tetragonal KGaTe2 in I4/mcm | ML-r²SCAN+rVV10 | average electron effective mass 0.28 m0
BL ThYTe6 | ML-r²SCAN+rVV10 (remark: this method failed a lab check) | separation energy per unit area 0.367 J/m²
monoclinic Rb2Re3S6 in C2/c | ML-r²SCAN+rVV10 | average electron effective mass 2.16 m0
hexagonal HfCoSi2 in P63/mmc | ML-DFT-r2SCAN | K_0 180 GPa
cubic scandium fluoride (ScF3) in Pm-3m, interstitial hydrogen | ML-DFT-HSE06 (remark: further charges may be stable) | (0/-1) charge transition level above the VBM 6.87 eV
orthorhombic Rb6PtTe2(101) in Immm | ML-r²SCAN+rVV10 | surface energy σ 0.25 J/m²
rhombohedral SrRuF6 in R-3 | ML-DFT-HSE06 | predicted bandgap energy 2.43 eV
ThOSe(001) [P4/nmm] grown on Ca4As2O(001) [I4/mmm] | ML-r²SCAN+rVV10 (remark: this method failed a lab check) | work of separation per unit area 0.64 J/m²
Ba2Y2S5 in I4/mmm, (100) surface, from the bulk band edges | ML-DFT-HSE06 | VBM depth below vacuum 5.11 eV
hexagonal PSi3 in P63/mmc | ML-DFT-r2SCAN | K_0 88 GPa
cubic TlMn2S4 in Fd-3m | ML-r²SCAN, from the Fermi surface | average plasma frequency ω_p 2.23 eV
rhombohedral Mg3VO2N2 in R-3m, interchange of one V atom and one O atom, charge: 0 | ML-DFT-r2SCAN | formation energy of a pair of neighbouring anti-site defects 9.39 eV
TiLu2O5 in Cc | ML-HSEsol | formation energy per atom -3.60 eV per atom
hexagonal Mg7Ga(0001) in P-6m2 | ML-DFT-r2SCAN | E_vac − E_F 3.78 eV
rhombohedral Sm19S24 in R-3 | ML-r²SCAN+rVV10 | formation energy per atom -2.40 eV per atom
tetragonal CaCo2P2 in I4/mmm | ML-DFT-r2SCAN | predicted bandgap energy 0.00 eV
La2SiO5(−101) (X1 oxyorthosilicate type)/Zn(0001) interface | ML-r²SCAN+rVV10 with HSE06 band edges | electron injection barrier 2.67 eV
orthorhombic ordered Si0.375Sn0.375Ge0.25O2 in Pnnm, oxygen-on-germanium antisite defect, at the defect's most favorable μ limit | ML-r²SCAN with HSE06 band edges (remark: further charges may be stable) | formation energy (E_F = E_g/2) 7.52 eV
Fe4SiAs3 in P63/mmc | ML-DFT-r2SCAN | formation energy per atom -0.05 eV per atom
trigonal C6H15N3OP2(10-11) in P-3 | an ML model of the study of adsorption in HSE06 (starting from r²SCAN's structures) | HSE06-calculated fluorine adsorption energy ΔE_F 0.95 eV
monoclinic Sr5N2P6 in C2/m, at T = 300 K | ML-r²SCAN+rVV10 | isotopically pure κ_ph 2.66 W/m-K
orthorhombic ScTaW2O8 in Pna21 | ML-r²SCAN+U | predicted bandgap energy 1.30 eV
film of YPd3 on Ge(100) | ML-r²SCAN with HSE06 band edges (remark: this method failed a lab check) | electron injection barrier 0.53 eV
hexagonal YNi2In3 in P6/mmm, neutral yttrium vacancy, in the yttrium-rich limit | ML-DFT-r2SCAN | energy of formation 2.89 eV
orthorhombic BaSnOS in Pbcm | ML-r²SCAN+rVV10 | average electron effective mass 0.69 m0
Si0.875Sn0.125/Si0.03125Ge0.96875 on Si(110) | ML-HSE06 + spin-orbit coupling (remark: this method failed a lab check) | conduction-band offset (Si0.03125Ge0.96875 minus Si0.875Sn0.125) 0.35 eV
rhombohedral Ba3La4Ta3GaO17 in R-3m | ML-r²SCAN, quasi-harmonic to first order | average linear CTE at 300 K (r2SCAN) 11.4 ppm/°C
Sc2O3(110) [Ia-3] covered by PbTiO3(210) [P4mm] | ML-r²SCAN+rVV10 with HSE06 band edges | valence-band offset (PbTiO3 minus Sc2O3) 1.46 eV
GaV4Ba6Se2 in Imm2 | ML-r²SCAN+rVV10 | formation energy per atom -0.59 eV per atom
tetragonal ErCoC in P42/mmc, interchange of one Er atom and one Co atom, charge: 0 | ML-DFT-r2SCAN | formation energy of a pair of neighbouring anti-site defects 4.81 eV
hexagonal Li4Ni3Zr2O9 in P63cm | ML-r²SCAN+U | shear elastic modulus 70 GPa
rhombohedral MnPt3S8 in R-3m, at T = 300 K | ML-r²SCAN+rVV10 | isotopically pure κ_ph 40 W/m-K